1. CeVO4 (space group C2/c), (11-1) surface, from the bulk band edges: ML-DFT-HSE06 ionization energy 5.68 eV
2. β-Sc0.5In0.5GaO3/β-Al1.5In0.5O3 on β-Al0.75In0.5Ga0.75O3(001): an ML model of a dielectric-dependent hybrid + spin-orbit coupling (remark: this method failed a lab check) barrier height for electrons going from the first layer to the second layer 0.64 eV
3. tetragonal Nb2ZnSi3 (space group P4/mmm): ML-DFT-r2SCAN estimated VBM–CBM gap 0.00 eV
4. rhombohedral LiSbTeO6 (space group R3): ML-DFT-r2SCAN bulk elastic modulus 132 GPa